Properties predicted by machine learning for possibly hypothetical materials (not calculations).

Calculations on the Ta3Ru–a-ZrO2 interface with ML-r2SCAN (remark: a learned potential made the glass) yield a unrelaxed work of separation of 3.58 J/m².

With ML-r2SCAN, we obtain for Co3Hf on amorphous ZrO2 with 7 O/nm² between them (remark: a learned potential made the glass) a unrelaxed work of separation of 3.56 J/m².

With ML-r2SCAN, we obtain for the W3Ga–a-ZrO2 interface (remark: a learned potential made the glass) a unrelaxed work of separation of 1.61 J/m².

With ML-r2SCAN, we obtain for Tc3In on amorphous HfSiO4 (remark: a learned potential made the glass) a unrelaxed work of separation of 0.52 J/m².

Calculations on the crystalline MoPtC2–a-Al2O3 interface, with 7 O/nm² at the interface with ML-r2SCAN (remark: a learned potential made the glass) yield a unrelaxed work of separation of 1.83 J/m².

Calculations on the Co3Ba–a-Al2O3 interface with ML-r2SCAN (remark: a learned potential made the glass) yield a unrelaxed work of separation of 1.59 J/m².

With ML-r2SCAN, we obtain for the crystalline Mo3PtN4–a-Al2O3 interface, with 4.5 O/nm² at the interface (remark: a learned potential made the glass) a unrelaxed work of separation of 2.87 J/m².

With ML-r2SCAN, we obtain for the crystalline RhW–a-HfO2 interface (remark: a learned potential made the glass) a unrelaxed work of separation of 2.60 J/m².